Predictions of a model fitted to DFT:

We ran ML-r2SCAN+D3 on amorphous Ge7As61Te10Se22 (at.%) (remark: a learned potential made the glass) and found that its form. energy is 0.06 eV atom⁻¹.
When Ti4ON3 (R-3m) is calculated with ML-r2SCAN meta-GGA, the modulus of elasticity in shear is 156 GPa.
When La2RhIr (Amm2) is calculated with ML-DFT (PBEsol), the electron-phonon resistivity at 300 K is 38.9 μΩ cm.
When Pnma SrRuO3(100) on P-3m1 La2O2Se(0001) is calculated with ML-r2SCAN+rVV10 (remark: this method failed a lab check), the interfacial work of separation is 1.70 J m-2.
When the (100) surface of La3Y2Mg2Ga16Ru2 (P4/mmm) is calculated with ML-r2SCAN meta-GGA, the electron work function is 3.89 eV.
We ran ML-r2SCAN meta-GGA on an amorphous SiO2/HfO2 stack with an oxide layer whose cations are 75% niobium and 25% tantalum (remark: a learned potential made the glass; this method failed a lab check; the HfO2 is largely crystalline) and found that its shift in threshold voltage is -0.232 V.
We ran ML-r2SCAN+rVV10 on Ba5SiP2 (Pnma) and found that its modulus of elasticity in shear is 15.6 GPa.
We ran ML-HSE06 hybrid DFT on V_O in Y3TcO7 (Amm2) (remark: further charges may be stable) and found that its (0/+1) defect level above the top of the valence band is 1.73 eV.
When N_S in Ca2P2S6 (P2_1/c) is calculated with ML-HSE06 hybrid DFT (remark: further charges may be stable), the (0/+1) defect level above the top of the valence band is 0.75 eV.
We ran ML-r2SCAN+rVV10 on BaPdSb3 (Pmn21) and found that its plasma frequency ω_p is 3.35 eV.
We ran ML-r2SCAN meta-GGA on Ca10Sn6F(1 1 0) (I-42m) and found that its electron work function is 3.24 eV.
When Sb (0001) (R-3m) deposited on CaCrO4 (101) (I4_1/amd) is calculated with ML-r2SCAN+rVV10 with HSE06 band edges (remark: this method failed a lab check), the n-type Schottky barrier is 0.86 eV.
When K4Dy3BiS8 (P2_1/c) is calculated with ML-r2SCAN+rVV10, the bulk modulus is 48.7 GPa.
When the (012) surface of MoS3 (P21/m) is calculated with ML-r2SCAN+rVV10, the surface formation energy is 0.24 J m-2.
When Pt2Bi3Se (P-3m1) is calculated with ML-r2SCAN+rVV10, the plasma frequency ω_p is 4.59 eV.
When Er on Ba's site in BaMg2Bi2 (P-3m1) is calculated with ML-r2SCAN+rVV10 with HSE06 band edges (remark: further charges may be stable; 4f levels left out), the (0/+1) defect level above the top of the valence band is 1.12 eV.